# Learned estimates of DFT results (not calculations)

| Compound | Space group | System | Method | Remark | Result |
|---|---|---|---|---|---|
| KH | Fm-3m | - | ML-r2SCAN | - | stabilisation energy of the hole polaron 451 meV |
| Ca4PdNb3 | Pmm2 | - | ML-r2SCAN | - | longitudinal sound velocity 4.2 km/s |
| Sm2HgO4 | C2/m | neutral oxygen vacancy | ML-r2SCAN | 4f moments left out | vacancy-induced change in total magnetic moment 0.00 Bohr magnetons |
| Li5NI2 | Immm | T = 300 K | ML-r2SCAN | - | heat-capacity-weighted phonon–phonon linewidth in per cent of frequency 5.2 |
| Li18Zr9AsN17 | P3m1 | - | ML-r2SCAN | - | E 250 GPa |
| La3Ge3Pt | R-3 | - | ML-r2SCAN | - | ΘD 227 K |
| Gd2SiO4Te | Pna2_1 | - | ML-r2SCAN | - | reflectivity below the band gap 0.16 |
| BaIn2Ga2 | I4/mmm | - | ML-r2SCAN | - | 700–1350 nm absorption cross section per volume of a sphere in water in the small-particle limit 4.9 μm²/μm³ |